Approximate values: calculated results with some random noise added.

What does approximate r2SCAN give for the metastable transition level above valence band (+4/+3) of the Si–S complex (SiHf–SO) in baddeleyite-type HfO2 (remark: S_O–Si_Hf(+4) has rearranged away from the named sites; a level of S_O–Si_Hf may be missing)? about 2.2 eV.
We consider the Cl–Cl complex (ClTe–ClTe) in TeZn (remark: the host may rearrange around Cl_Te–Cl_Te(0); the host may rearrange around Cl_Te–Cl_Te(-2)), for which the approximate HSE06 transition level below conduction band (0/-2) is 0.2 eV.
Property: transition level above valence band (+7/+5); system: the Y–S complex (YHf–SO) in monoclinic HfO2 (remark: S_O–Y_Hf(+7) may not be converged; the host may rearrange around S_O–Y_Hf(+5); S_O–Y_Hf(+5) may not be converged; a level of S_O–Y_Hf may be missing); approximate HSE06 value: about 0.49 eV.
For a system consisting of a film of Bi (0001) on K-terminated cubic perovskite-structured KMgF3 (001), the approximate r2SCAN+rVV10 with HSE06 band edges electron barrier is about 5.41 eV.
For the Mg–La complex (MgZr–LaZr) in monoclinic O2Zr (P21/c) (remark: the host may rearrange around La_Zr–Mg_Zr(-1)), the metastable transition level below conduction band (-1/-2) at the approximate HSE06 level of theory is 2.9 eV.
Approximate r2SCAN with HSE06 band edges puts the hole barrier for Zr3Co deposited on a-HfO2 (remark: a learned potential made the glass; doubtful) at 4.06 eV.
The predicted solute-vacancy binding energy (positive if they attract) for vanadium migration by the vacancy mechanism in Ru (P63/mmc, hcp, on Ru's site, paired with a vacancy of Ru), using approximate r2SCAN, is -0.03 eV.
Entry for F on O's site next to Sn on Ga's site in beta-Ga2O3 (C2/m): approximate HSE06 binding energy (positive if they attract) (between neutral defects) = 0.03 eV.
If approximate r2SCAN is used for a Σ = 7 (123) CSL boundary in molybdenum (second structure) with carbon both inserted in cavity 1 and substituted at the compressed site, the resulting segregation energy per defect is about -1.62 eV.
Using approximate r2SCAN+rVV10, we find that the unrelaxed work of separation for the Ga (010)–1L-WS2 interface is about 0.86 J/m².
The approximate HSE06 result for the migration barrier (along [1 -1 0]) of Ru_i diffusion in rutile O2Sn (P42/mnm, q = +3, unpaired electrons: 1) (remark: r2SCAN's barrier changed by -0.32 eV from the smaller supercell to the larger, so it may not be converged in the cell's size; If the spin changes on the way, to 3 unpaired electrons, the barrier in r2SCAN could be as low as 1.95 eV; If the spin changes on the way, to 3 unpaired electrons, the barrier in HSE06 could be as low as 2.03 eV) is about 3.10 eV.
Within approximate HSE06, the energy relative to the main interface site (in place of P, in the first atomic layer of In0.5Ga0.5P) for Se replacing P at the interface between In0.5Al0.5P and the In0.5Ga0.5P(001) substrate (incorporated dose: 1.55x10^14 at/cm2) comes to about 0.00 eV.
The predicted migration barrier (within the (0 0 1) plane) for Cr_i diffusion in tetragonal OSn (P4/nmm, q = 0, unpaired electrons: 2) (remark: At the lowest form or the saddle a carrier is only weakly bound, and spreads over much of the supercell; If the spin changes on the way, to 4 unpaired electrons, the barrier in r2SCAN in the smaller cell could be as low as 1.52 eV), using approximate r2SCAN, is about 1.66 eV.
The metastable transition level above valence band (+1/0) for F on O's site next to N on O's site in monoclinic ZrO2 (P21/c), according to approximate r2SCAN, is about 0.5 eV.
